Estimates for ideal, clean interfaces

{"compound": "Ir(001)/B-type pentoxide-type Ta2O5(111) interface", "method": "ML-predicted r2SCAN+rVV10", "remark": "this method failed a lab check: a work of adhesion's change between two substrates", "work of separation [J/m²]": 1.4}
{"compound": "cubic ThGe(100) on orthorhombic CaAg(001)", "method": "ML-predicted r2SCAN+rVV10", "work of separation [J/m²]": 1.4}
{"compound": "tetragonal CuAu(001) on cubic BaMoO3(110)", "method": "ML-predicted r2SCAN+rVV10", "work of separation [J/m²]": 1.5}
{"compound": "P63/mmc TaS2(0001) on Fm-3m YH2(111)", "method": "ML-predicted r2SCAN+rVV10", "work of separation [J/m²]": 2.1}
{"compound": "orthorhombic Ag3Sn(100) on orthorhombic Rb2PtS2(001)", "method": "ML-predicted r2SCAN+rVV10", "remark": "this method failed a lab check: work of separation", "work of separation [J/m²]": 0.4}
{"compound": "Ir(001)/TiSi-terminated Mn5Si3-type Ti5Si3(10−11) interface", "method": "ML-predicted r2SCAN+rVV10", "remark": "this method has passed no lab check, and failed one on pairs that react", "work of separation [J/m²]": 5.6}
{"compound": "cubic NiSi2(111) on cubic Ir(111)", "method": "ML-predicted r2SCAN+rVV10", "work of separation [J/m²]": 4.3}
{"compound": "orthorhombic V3B4(001) on rhombohedral Ti5Al2C3(0001)", "method": "ML-predicted r2SCAN+rVV10", "work of separation [J/m²]": 4.3}
{"compound": "TaN(10-10) (P-62m) on orthorhombic CaBr2(110)", "method": "ML-predicted r2SCAN+rVV10", "remark": "this method failed a lab check: work of separation", "work of separation [J/m²]": 0.7}
{"compound": "trigonal Co2AlSi2(11-20) on orthorhombic NbB(010)", "method": "ML-predicted r2SCAN+rVV10", "work of separation [J/m²]": 4}
{"compound": "Fd-3m Ge(111) on Pm-3m CsBr(110)", "method": "ML-predicted r2SCAN+rVV10", "work of separation [J/m²]": 0.4}
{"compound": "Pm-3m ZrRu(111) on Fd-3m Ge(100)", "method": "ML-predicted r2SCAN+rVV10", "remark": "this method failed a lab check: work of separation", "work of separation [J/m²]": 3.9}
{"compound": "W(110) (Im-3m) on cubic Rb2PtCl6(100)", "method": "ML-predicted r2SCAN+rVV10", "remark": "this method failed a lab check: work of separation", "work of separation [J/m²]": 0.5}
{"compound": "hexagonal VP(10-10) on cubic Pd3Sn(110)", "method": "ML-predicted r2SCAN+rVV10", "work of separation [J/m²]": 2.9}
{"compound": "Pnma GeSe(001) on R3c BiAlO3(11-20)", "method": "ML-predicted r2SCAN+rVV10", "work of separation [J/m²]": 0.7}
{"compound": "Ca(111) on YSi(010) (CrB structure)", "method": "ML-predicted r2SCAN+rVV10", "remark": "this method has passed no lab check, and failed one on pairs that react", "work of separation [J/m²]": 1.2}
{"compound": "orthorhombic ZrTe5(010) on hexagonal Ta2GaC(0001)", "method": "ML-predicted r2SCAN+rVV10", "work of separation [J/m²]": 1.9}
{"compound": "tetragonal VNi3(001) on cubic HgF2(100)", "method": "ML-predicted r2SCAN+rVV10", "remark": "this method failed a lab check: work of separation", "work of separation [J/m²]": 3.7}
{"compound": "Cmcm Pd3Te2(010) on Pm-3m LuMg(110)", "method": "ML-predicted r2SCAN+rVV10", "work of separation [J/m²]": 2.8}
{"compound": "orthorhombic Ir2Si(001) on hexagonal NbB2(0001)", "method": "ML-predicted r2SCAN+rVV10", "work of separation [J/m²]": 5.4}
{"compound": "rhombohedral Zr3O(0001) on tetragonal LaOBr(001)", "method": "ML-predicted r2SCAN+rVV10", "remark": "this method failed a lab check: work of separation", "work of separation [J/m²]": 0.7}
{"compound": "hexagonal TaB2(10-11) on rhombohedral GeSb2Te4(0001)", "method": "ML-predicted r2SCAN+rVV10", "remark": "this method failed a lab check: work of separation", "work of separation [J/m²]": 0.7}
{"compound": "tetragonal PdHg(111) on rhombohedral ZnTiO3(0001)", "method": "ML-predicted r2SCAN+rVV10", "remark": "this method failed a lab check: work of separation", "work of separation [J/m²]": 1}
{"compound": "tetragonal SrGa4(101) on hexagonal WS2(0001)", "method": "ML-predicted r2SCAN+rVV10", "remark": "this method failed a lab check: work of separation", "work of separation [J/m²]": 0.8}